ML-r2SCAN+rVV10 shifted to the HSE06 gap predicts that SbH₄AsO₄F₆ in C2/c, monoclinic has a birefringence Δn at 589 nm of 0.037.
ML-r2SCAN+rVV10 shifted to the HSE06 gap gives Se₁₂H₂₅ClS₁₃ in P1, triclinic a birefringence Δn at 589 nm of 0.29.
ML-r2SCAN+rVV10 shifted to the HSE06 gap predicts that Y₂SiAt₂ in P-3m1, trigonal has a birefringence Δn at 589 nm of 0.62.
ML-r2SCAN+rVV10 shifted to the HSE06 gap gives SrGe₃Te₄ in P4/mmm, tetragonal a birefringence Δn at 589 nm of 1.07.
ML-r2SCAN+rVV10 shifted to the HSE06 gap gives Ge₂VP₂S₆ in P2₁/c, monoclinic a birefringence Δn at 589 nm of 0.32.
ML-r2SCAN+rVV10 shifted to the HSE06 gap predicts that K3Cs5Cl8 in R-3m has a birefringence Δn at 589 nm of 0.0010.
ML-r2SCAN shifted to the HSE06 gap predicts that La₃Li₃Si₂GeO₁₂ in C2/c, monoclinic has a birefringence Δn at 589 nm of 0.026.
ML-r2SCAN+rVV10 shifted to the HSE06 gap predicts that Mg₂Ca₃O₄I₂ in I4/mmm, tetragonal has a birefringence Δn at 589 nm of 0.0248.